- (0001)-oriented BiTi6Se13Cl surface (P3): ML-r²SCAN+rVV10 E_surf 0.1 J/m2
- VGe2/Si(110) stack: ML-DFT (r2SCAN) γ_int 0.9 J/m2